A fitted model's guesses for materials that may not exist

crystal  space group  functional  α (VB spin splitting) [eV Å]
cesium indium selenide (CsInSe2)  C2/c  ML-r²SCAN + SOC  0.0000
Cs6Rb4Ca2Pb3Cl8F12  Pbam  ML-r²SCAN + SOC  0.0000
calcium bromide (CaBr2)  Pnma  ML-r²SCAN + SOC  0.0000
TlHf2SbO8  Cmmm  ML-r²SCAN + SOC  0.0000
C15H13NO5F  P-1  ML-r²SCAN + SOC  0.0000
Ge5Sb2Te8  P-3m1  ML-r²SCAN + SOC  0.0000
rubidium hafnium silver fluoride (Rb2HfAg3F9)  P6_3cm  ML-r²SCAN + SOC  0.0988
KRbNaAcBr6  R3  ML-r²SCAN + SOC  0.1143
S8H7ClN2  C2/c  ML-r²SCAN + SOC  0.0000
Ca6NbNF15  Cc  ML-r²SCAN + SOC  0.0545
LiNdOTe  P4/nmm  ML-r²SCAN + SOC  0.0000
lead scandium copper sulfide (PbScCuS3)  Pnma  ML-r²SCAN + SOC  0.0000
Ag3IF2  Pmmn  ML-r²SCAN + SOC  0.0000
ZrRuBr6  P31m  ML-r²SCAN + SOC  0.1631
ZrNH  R-3m  ML-r²SCAN + SOC  0.0000
potassium tin selenide (K4Sn3Se8)  Ccce  ML-r²SCAN + SOC  0.0000